# Values estimated by a neural network (not simulated directly)

amorphous Ga0.6Ta0.4O1.9 on monolayer WSe2 by ML-r²SCAN with hybrid band edges (remark: a learned potential made the glass; this method failed a lab check) → electron barrier 0.47 eV
Al0.5In0.5As/Al0.875In0.125Sb on a (001) In0.75Ga0.25Sb substrate by ML-HSE06 with spin–orbit coupling (remark: this method failed a lab check) → electron barrier from the first layer into the second 0.98 eV
Pt (100)/ZrN (100) stack by ML-r²SCAN+rVV10 (remark: this method failed a lab check) → work of separation 3.89 J/m²
melt-quenched amorphous 84.3ZnO·4.9Al2O3·7.6SnO2·3.2Ga2O3 by ML-r²SCAN+rVV10 (remark: a learned potential made the glass) → Young's modulus 99 GPa